Estimates, from a fitted model

For each compound: ML-estimated coefficient of thermal conductivity [W/mK]; ML-estimated formation energy [eV/atom]; ML-estimated Debye temperature θ_D [K]
Ba2GdCl7 = 0.96, -2.82, 210
Sr₄V₆O₁₉ = 2.70, -2.77, 415
Na₂AgCl₃ [R3̄, No. 148] = 1.05, -1.62, 243
Sr2Eu2Zn2As4O17 = 2.37, -2.34, 354
LiHoO₂ = 4.90, -3.24, 423
CoHg12As7O25 = 1.33, -1.05, 188
CsK₂F₃ [Pnma, No. 62] = 1.24, -2.93, 247
CsTlSe = 0.463, -0.85, 107
Mg₂Sb = 5.2, -0.38, 261
Nb₀.₈₃₂Ni₀.₂₅B₁.₇₅ = 34.7, -0.71, 777
TiPdSn = 7.9, -0.66, 338
Hg₀.₂₈SeZn₀.₇₂ = 1.63, -0.67, 222
La₆Sn₂Te₁₄Ni [P6₃, No. 173] = 0.63, -1.26, 183
YSb₀.₉₅As₀.₀₅Pd = 2.02, -1.21, 280
Nd₂BaGeS₆ = 0.95, -1.87, 279
BeAl₃SiP₅ = 22.2, -0.65, 558
S3Ni4Al4 = 22.8, -0.67, 397
Cu₀.₁₈K₀.₂Na₀.₈S₂ = 1.19, -0.76, 258
ClAg2 = 23.5, -0.37, 170
Li₂YLaF₈ = 3.76, -4.06, 395
Cu₃NbS₃.₈₃Se₀.₁₇ = 3.56, -0.71, 289
Zn₂Ge₀.₈₆Si₀.₁₄ = 12.3, -0.05, 325
Ag₂BeSiS₄ = 0.75, -0.68, 298
BaCo₀.₇₃Mn₀.₂₇S₂ = 1.01, -1.52, 255